# Learned estimates of DFT results for real and hypothetical materials (not first-principles results)

When TiNbSe14 (P4/mmm) is calculated with ML-DFT-r2SCAN, the Drude plasma energy (maximum over directions) is 2.83 eV.
We ran ML-DFT-r2SCAN on K3Na2Sc5W10O40 (Fdd2) and found that its constant-volume specific heat (Cv, 298 K) is 0.391 kJ/(kg K).
When Li2WS4 (P-42m) is calculated with ML-r²SCAN+rVV10, the electron effective mass mn* (density of states) is 1.96 m₀.
When the (110) surface of Sr3Bi12Pt4 (Im-3m) is calculated with ML-DFT-r2SCAN, the azimuthally averaged tensile surface stress is 0.79 N/m.
When Pu3Cu2Ge3 (Im-3) is calculated with ML-DFT-r2SCAN, the DOS(EF) is 0.83 per eV per atom.
When Ca2GaTaO6 (C2/m) is calculated with ML-DFT-r2SCAN, the cohesive energy (E_coh) is 6.24 eV/atom.
When CuHf3N3Se2 (R-3m) is calculated with ML-DFT-r2SCAN, the B is 138 GPa.
We ran ML-r²SCAN+U on Ra6CoRh2IBr2O18 (P4_2/mmc) and found that its ε2^inter(1 eV) is 1.63.